{"compound": "Ba2O2F", "space_group": "C2/c", "method": "ML-DFT-HSE06", "estimated Eg [eV]": 3.84}